Machine-learning estimates, not calculations

Within estimated HSE06, an Al–Fe defect pair (Al_O–Fe_Al) in corundum (Al2O3) (remark: shallow levels aren't counted) is found to have a (-/2-) defect level above the top of the valence band of 5.74 eV.
Within ML-estimated HSE06, a Hf–O defect pair (Hf_i–O_i) in monoclinic HfO2 in No. 14 (remark: shallow levels aren't counted) is found to have a (+/0) defect level above the top of the valence band of 4.31 eV.